Machine-learning estimates, not calculations

Within ML-estimated r²SCAN+rVV10, Pm-3m AuZn(100) on P4/mmm SrNb4O6(001) is found to have a work of separation of 1.37 J/m².
Within ML-estimated r²SCAN+rVV10, the SrCN2(01-12)/RbF(100) interface is found to have a work of separation of 0.47 J/m².